Surrogate-model predictions

Formula & Case & Method & Remark & 0/-1 ionization level above the VBM [eV] \\
\hline
polar orthorhombic HfO2 & single B atom replacing Hf adjacent to the Be_Hf substitutional defect & ML-HSE06 & shallow levels aren't counted & 1.43 \\